{"formula": "RbLuSe2(0001) surface", "sg": "R-3m", "xc": "ML-DFT-r2SCAN", "surface energy γ [J/m^2]": 0.49}
{"formula": "KCuSe2(201) surface", "sg": "P4/mbm", "xc": "ML-r2SCAN+rVV10", "surface energy γ [J/m^2]": 0.36}